Machine-learning estimates, not calculations

Pmmn Cu3Sn(021) on Cmcm TiSi2(001) by ML-r²SCAN+rVV10 -> work of separation 2.3 J m⁻²